Pnma YF3(010) on P63mc ZnO(11-20) by ML-r²SCAN+rVV10 with HSE06 band edges → valence band discontinuity ΔE_v (positive if higher in YF3) -3.38 eV
LaInO3(110)/KLuS2(0001) heterojunction by ML-r²SCAN+rVV10 with HSE06 band edges → valence band discontinuity ΔE_v (positive if higher in LaInO3) -2.01 eV
I-42d CuGaS2(101) on Cmc21 Mg2PN3(100) by ML-r²SCAN+rVV10 with HSE06 band edges → valence band discontinuity ΔE_v (positive if higher in CuGaS2) 0.17 eV
AlF3(01-12)/Na3AgO2(011) heterojunction, lattice match 2 by ML-r²SCAN+rVV10 with HSE06 band edges → valence band discontinuity ΔE_v (positive if higher in AlF3) -6.91 eV
HfS3(001)/Cs2HgO2(001) heterojunction by ML-r²SCAN+rVV10 with HSE06 band edges → valence band discontinuity ΔE_v (positive if higher in HfS3) -1.07 eV
RbSmS2(0001)/GaAs(110) heterojunction by ML-r²SCAN+rVV10 with HSE06 band edges (remark: 4f levels left out) → valence band discontinuity ΔE_v (positive if higher in RbSmS2) 0.93 eV
Sr3V2O8(0001)/PbSe(100) heterojunction by ML-r²SCAN+rVV10 with HSE06 band edges → valence band discontinuity ΔE_v (positive if higher in Sr3V2O8) -2.81 eV
P4/nmm LaOCl(001) on R-3c InF3(11-20), fit 2 by ML-r²SCAN+rVV10 with HSE06 band edges → valence band discontinuity ΔE_v (positive if higher in LaOCl) 3.20 eV
Ca2SnO4(010)/CuAlTe2(110) heterojunction by ML-r²SCAN+rVV10 with HSE06 band edges → valence band discontinuity ΔE_v (positive if higher in Ca2SnO4) -2.99 eV
InAs(110)/hexagonal GaN(11-20) heterojunction by ML-r²SCAN+rVV10 with HSE06 band edges → valence band discontinuity ΔE_v (positive if higher in InAs) 1.39 eV
SiO2(001) (P41212)/BaSnO3(100) heterojunction by ML-r²SCAN+rVV10 with HSE06 band edges → valence band discontinuity ΔE_v (positive if higher in SiO2) -1.39 eV
P63mc InN(11-20) on Pm-3m BaSnO3(100) by ML-r²SCAN+rVV10 with HSE06 band edges → valence band discontinuity ΔE_v (positive if higher in InN) 1.41 eV